A fitted model's guesses for possibly hypothetical materials (not first-principles results):

[ML-DFT-r2SCAN] Ba3 O6 Se1 (0001) [R-3, No. 148], from the bulk band edges: valence band maximum below the vacuum level = 3.4 eV
[ML-DFT-HSE06] Ag1 Cr1 Se4 Sn1 (011) [Imma, No. 74], from the bulk band edges: valence band maximum below the vacuum level = 5.5 eV
[ML-DFT-HSE06] Al1 In1 Se4 Sr1 (110) [P4/nbm, No. 125], from the bulk band edges: valence band maximum below the vacuum level = 4.8 eV
[ML-DFT-HSE06] F7 P1 Zn1 (011) [Pnma, No. 62], from the bulk band edges: valence band maximum below the vacuum level = 11.3 eV
[ML-DFT-r2SCAN] As1 S2 (010) [Pnma, No. 62], from the bulk band edges: valence band maximum below the vacuum level = 5.8 eV
[ML-DFT-HSE06] Na2Mg2Si4O11 [P-1], (010) surface, from the bulk band edges: valence band maximum below the vacuum level = 7.7 eV
[ML-r²SCAN+rVV10] F6 P1 Sb1 (10-1) [Pm, No. 6], from the bulk band edges: valence band maximum below the vacuum level = 7.9 eV
[ML-DFT-r2SCAN] As2 Si1 Zn1 (110) [I-42d, No. 122], from the bulk band edges: valence band maximum below the vacuum level = 5.2 eV
[ML-DFT-HSE06] K14Fe2O9 [P-3], (10-10) surface, from the bulk band edges: valence band maximum below the vacuum level = 2.2 eV
[ML-DFT-HSE06] O2 Rb1 Sb1 (11-1) [C2/c, No. 15], from the bulk band edges: valence band maximum below the vacuum level = 4.7 eV
[ML-DFT-r2SCAN] Au1 Er3 S7 Si1 (10-10) [P6_3, No. 173], from the bulk band edges (remark: 4f levels left out): valence band maximum below the vacuum level = 6.0 eV
[ML-r²SCAN+U] Bi3 Cl2 K1 O4 (101) [Cmcm, No. 63], from the bulk band edges: valence band maximum below the vacuum level = 5.9 eV